Q: What does ML-DFT (r2SCAN) give for RhAu5 (space group Cm)?
A: The elastic tensor component C13 is 141 GPa.